Machine-learning estimates, not calculations

| compound | space group | system | method | pairing energy for neutral pair from neutral constituents (> 0 is attractive) [eV] |
|---|---|---|---|---|
| zinc-blende gallium arsenide | #216 | complex formed by La at the Ga position and Se at the As position | ML-estimated HSE06 | 0.22 |